Machine-learning estimates, not calculations

P-4m2 AlInAs2(001) [zincblende (100)] on P-4m2 InGaP2(100) [zincblende (110)] was studied in ML-r2SCAN+rVV10, where its separation work equals 0.91 J/m².

Within ML-r2SCAN+rVV10, monoclinic TaSe3 (10-2) on top of trigonal Zr5Te6 (11-20) is found to have a separation work of 1.19 J/m².